Surrogate-model predictions

- 4H-silicon carbide in P6₃mc, hexagonal, Oᵢ-Naᵢ complex: surrogate HSE06 (remark: shallow levels aren't counted) transition level ε(+1/-1) measured from the VBM 2.14 eV
- monoclinic zirconia, Ga_Zr-C_Zr complex: ML-HSE06 (remark: shallow levels aren't counted) transition level ε(+3/+2) measured from the VBM 0.45 eV
- α-Al2O3 in R-3c, B on Al's site next to interstitial O: surrogate HSE06 (remark: shallow levels aren't counted) transition level ε(+3/+2) measured from the VBM 0.02 eV
- wurtzite GaN in P63mc, W on Ga's site next to a vacancy of Ga: estimated HSE06 association energy (EF at the CBM, isolated defects minus complex) 1.78 eV
- zinc-blende GaAs in F-43m, Br on As's site next to Sn on Ga's site: surrogate HSE06 (remark: shallow levels aren't counted) transition level ε(+3/+1) measured from the VBM 0.48 eV
- BN in F-43m, Sb on B's site next to interstitial B: estimated HSE06 (remark: shallow levels aren't counted) transition level ε(+3/+1) measured from the VBM 2.33 eV
- beta-gallium oxide, Fᵢ-N_O complex: ML-predicted HSE06 association energy (N_O′ + Fᵢ′ → (N_O–Fᵢ)′′, isolated defects minus complex) -0.31 eV
- HfO2 in Pca21, F on O's site next to Te on O's site: ML-predicted HSE06 association energy (F_O• + Te_O•••• → (F_O–Te_O)•••••, isolated defects minus complex) -0.29 eV
- HfZrO4 in Pc, Al on Hf's site next to Mn on Hf's site, an ordered alloy: ML-estimated HSE06 (remark: shallow levels aren't counted) transition level ε(+2/+1) measured from the VBM 0.6 eV
- diamond cubic silicon, B_Si-Ag_Si complex: ML-HSE06 association energy (EF at the CBM, isolated defects minus complex) -0.11 eV
- 2H-molybdenum disulfide in P6₃/mmc, hexagonal, Be_Mo-Ba_Mo complex: ML-HSE06 (remark: shallow levels aren't counted) transition level ε(-1/-2) measured from the VBM 0.76 eV
- ZrSiO4 in I41/amd, Be migration by the interstitial mechanism, zircon-type, charge +2: ML-HSE06 migration barrier 0.42 eV
- bixbyite indium oxide, Te_O-Al_In complex: surrogate HSE06 association energy (Al_In× + Te_O•••••• → (Al_In–Te_O)••••••, isolated defects minus complex) 1.27 eV
- cubic scandium oxide in Ia3̄, cubic, Cu_Sc-Ca_Sc complex: estimated HSE06 association energy (Ca_Sc′ + Cu_Sc′ → (Ca_Sc–Cu_Sc)′′, isolated defects minus complex) 0.02 eV
- cubic boron arsenide in F4̄3m, cubic, V_B-As_B complex: estimated HSE06 (remark: shallow levels aren't counted) transition level ε(+1/0) measured from the VBM 0.55 eV
- wurtzite aluminum nitride, V_Al-Mn_Al complex: ML-HSE06 association energy (neutral pair from neutral constituents, isolated defects minus complex) 0.72 eV
- beta-Si3N4 in P63/m, Ge on Si's site next to interstitial vanadium (V, which isn't a vacancy): ML-predicted HSE06 (remark: shallow levels aren't counted) transition level ε(-1/-2) measured down from the CBM 0.63 eV
- rutile tin dioxide, Sb_Sn-P_O complex: surrogate HSE06 association energy (P_O′ + Sb_Sn• → (P_O–Sb_Sn)×, isolated defects minus complex) 0.86 eV
- ordered zinc-blende In₀.₅Ga₀.₅As, Ba interstitial migration, q=+2: ML-estimated r²SCAN migration barrier 1.09 eV
- quartz (silica) in P3₂21, trigonal, Cuᵢ-Be_Si complex: ML-HSE06 association energy (EF at the CBM, isolated defects minus complex) -0.51 eV
- sinoite (disilicon dinitride oxide), Hᵢ-Ga_N complex: ML-predicted HSE06 association energy (Ga_N′′ + Hᵢ′ → (Ga_N–Hᵢ)′′′, isolated defects minus complex) -0.67 eV
- fluorite calcium fluoride, Beᵢ-La_Ca complex: estimated HSE06 (remark: shallow levels aren't counted) transition level ε(0/-1) measured from the VBM 9.4 eV
- TaN in P-6m2, Sn migration by the vacancy mechanism, WC-type, on N's site, paired with a vacancy of N: estimated r²SCAN migration barrier 5.62 eV
- fcc platinum, Sc–vacancy pair moving on the Pt sublattice: ML-predicted r²SCAN migration barrier 1.54 eV